Machine-learning estimates for materials that may not exist (not first-principles results).

1. Ba-Ni-Zn compound Ba3Ni4Zn4 in I-43m: ML-r2SCAN σ_abs/V for a small spherical nanoparticle in water at λ = 700–1350 nm 6.4 μm²/μm³
2. CaO3Ru2 in P4/mmm: ML-r2SCAN σ_abs/V for a small spherical nanoparticle in water at λ = 700–1350 nm 7.0 μm²/μm³
3. AuRh6Ge3As in P-6m2: ML-r2SCAN σ_abs/V for a small spherical nanoparticle in water at λ = 700–1350 nm 5.0 μm²/μm³
4. gallium nickel ruthenium carbide Ga2Ni2Ru4C in I4/mmm: ML-r2SCAN σ_abs/V for a small spherical nanoparticle in water at λ = 700–1350 nm 3.7 μm²/μm³
5. La-Ni-Al compound La2Ni2Al in C2/c: ML-r2SCAN σ_abs/V for a small spherical nanoparticle in water at λ = 700–1350 nm 4.5 μm²/μm³
6. zirconium niobium nickel arsenide Zr4NbNi4As4 in I4/m: ML-r2SCAN σ_abs/V for a small spherical nanoparticle in water at λ = 700–1350 nm 5.7 μm²/μm³
7. CaMgZn in Pnma: ML-r2SCAN σ_abs/V for a small spherical nanoparticle in water at λ = 700–1350 nm 3.5 μm²/μm³
8. Ca-Rh-Zn compound CaRhZn3 in I4mm: ML-r2SCAN σ_abs/V for a small spherical nanoparticle in water at λ = 700–1350 nm 4.1 μm²/μm³
9. palladium manganese sulfide PdMn2S4 in Fd-3m: ML-r2SCAN σ_abs/V for a small spherical nanoparticle in water at λ = 700–1350 nm 9 μm²/μm³
10. Y3N2Te in P-3m1: ML-r2SCAN σ_abs/V for a small spherical nanoparticle in water at λ = 700–1350 nm 13 μm²/μm³
11. strontium nickel platinum antimonide Sr2Ni3PtSb4 in P-4m2: ML-r2SCAN σ_abs/V for a small spherical nanoparticle in water at λ = 700–1350 nm 7.9 μm²/μm³
12. SmTa26C27 in Cm: ML-r2SCAN σ_abs/V for a small spherical nanoparticle in water at λ = 700–1350 nm 5.6 μm²/μm³